Compound  Case  Theory  Heat of solution from its element [eV]
bcc tantalum  dilute solid solution of vanadium  ML-r²SCAN  0.31
palladium  dilute solid solution of titanium  ML-r²SCAN  -3.23